monoclinic Ba$_2$SrBeO$_4$ [P2$_1$/c]
functional: ML-r2SCAN+rVV10
hole mass: 3.3 m_e

hexagonal Sr$_2$Pt$_3$O$_8$ [P6$_3$/mmc]
functional: ML-r2SCAN meta-GGA
hole mass: 2.60 m_e